Rough figures, taken from calculations and perturbed at random.

We consider an In2Se3-oct/GeI$_{2}$ heterobilayer, for which the approximate r²SCAN+rVV10 with HSE06 band edges electron barrier from the lower sheet into the upper is about -1.29 eV.
When B on Si's site next to P on Si's site in β-Si3N4 (P63/m) is treated with approximate DFT-r2SCAN, the metastable transition level above valence band (-2/-3) is about 4.7 eV.
The partition energy (inside Ge less inside Si) obtained with approximate DFT-HSE06 for S_Ge or S_Si at the Ge/Si(001) interface (at a coverage of 1.69 × 10¹⁴ atoms cm⁻²) is about -0.09 eV.
The table lists the approximate DFT-HSE06 binding energy (positive if they attract) (Fermi level at the conduction band's bottom) for the Mg$_{B}$–O$_{N}$ center in BN (F-43m, #216) as about 1.01 eV.
The table lists the approximate HSE06+SOC electron barrier from the first layer into the second for In$_{0.3125}$Al$_{0.6875}$As/In$_{0.8125}$Ga$_{0.1875}$P, coherently strained to (110)-oriented InP as -0.3 eV.
For the N$_{O}$–Cu$_{i}$ center in α-quartz SiO$_{2}$ (P3$_{2}$21, #154) (remark: the host may rearrange around N_O–Cu_i(-2)), the approximate DFT-HSE06 metastable transition level below conduction band (-1/-2) is about 1.2 eV.
The upper bound on the migration barrier (in all three dimensions) that approximate DFT-r2SCAN assigns to diffusion of interstitial Na in GaN (q=+1) is 1.93 eV.
